tetragonal MnMoSnO6 (space group P42nm, tetragonal), calculated at 300 K by ML-r2SCAN+U => lattice thermal conductivity 11.7 W/m-K
tetragonal Ba2AgAsO6 (space group I4/m, tetragonal) by ML-r2SCAN meta-GGA => estimated minimum vertical gap between the valence and conduction bands 0.81 eV
monoclinic TaNb2Cu9Se6S6 (space group Pm, monoclinic) by ML-r2SCAN meta-GGA => site magnetic moment (max.) 0.383 Bohr magnetons
orthorhombic Ca3Zn2Al9 (space group Immm, orthorhombic) by ML-r2SCAN meta-GGA => ε″(633 nm) 30.5